Learned estimates of DFT results (not calculations).

We ran ML-r2SCAN+rVV10 with HSE06 band edges on a vacancy on the O sublattice in YAsSe3O (No. 2) (under the most favorable growth conditions for the defect) (remark: further charges may be stable) and found that its formation energy with Fermi level in mid gap is 1.21 eV.
When NbPtGe (No. 62) is calculated with ML-r²SCAN, the shear modulus is 63 GPa.
When the CuPd (110)/Li2O (111) (antifluorite structure) interface is calculated with ML-r2SCAN+rVV10 with HSE06 band edges, the electron barrier is 4.92 eV.
We ran ML-r²SCAN on MnNb6V6ZnRu10 (No. 164) and found that its formation energy is -0.33 eV/atom.
When In(OH)2F (11-1) (No. 14) is calculated with ML-r²SCAN, the surface energy is 0.63 J/m2.
When OCoRhCu (P4/nmm) is calculated with ML-r²SCAN, the plasma frequency is 3.77 eV.
When melt-quenched amorphous La0.72Si0.28O1.64 is calculated with ML-r²SCAN (remark: a learned potential made the glass), the static dielectric constant is 19.7.
When Rb3AuO (No. 62) is calculated with ML-r²SCAN, the bulk modulus is 15.6 GPa.
We ran ML-r²SCAN on Y3B5O12 (No. 230) and found that its hole mass is 4.2 m_e.
We ran ML-r²SCAN on AcPaHf2N4 (R-3m) and found that its bulk modulus is 205 GPa.
When the Cu3PSe4 (010) [Pmn21]/CaWO4 (112) [I41/a] interface is calculated with ML-r2SCAN+rVV10 with HSE06 band edges, the valence offset (film less substrate) is 3.45 eV.
When K9Cu3Te2 (No. 164) is calculated with ML-r²SCAN, the formation energy is -0.35 eV/atom.